ML-r²SCAN+rVV10 predicts that NbN(100)/ML SnS has a unrelaxed work of separation of 1.60 J/m².
ML-r²SCAN+rVV10 predicts that amorphous Si78H13O9 at 2.255 g/cm³ (remark: a learned potential made the glass) has a formation energy of -0.15 eV/atom.